Surrogate-model predictions

ML-predicted HSE06 predicts that substitutional Se on the O sublattice next to the O vacancy in monoclinic HfO2 (P21/c) has a binding energy of the neutral pair of 0.66 eV.
estimated HSE06 predicts that a nearest-neighbor pair of interstitial Fe and substitutional P on the Si sublattice in Si-I has a pair binding energy for a Fermi level at the valence band's top of -0.47 eV.
ML-estimated HSE06 predicts that the 1NN complex of one Cd atom in place of a host C atom with the N-on-Si substitution in 4H-SiC has a binding energy (positive if they attract) (between neutral defects) of 3.61 eV.